Predictions of a model fitted to DFT (not first-principles results).

| Compound | Space group | System | Functional | Remark | Formation energy (charge -1, Fermi level at VBM) [eV] |
|---|---|---|---|---|---|
| Ag3VSe2Te2 | Cmm2, No. 35 | Te vacancy defect, at the allowed chemical potentials that minimize its formation energy | ML-r2SCAN+rVV10 with HSE06 band edges | further charges may be stable | 2.51 |
| InGeTe3 | P-31m, No. 162 | O atom occupying a Te lattice site, at the allowed chemical potentials that minimize its formation energy | ML-r2SCAN+rVV10 with HSE06 band edges | further charges may be stable | 2.81 |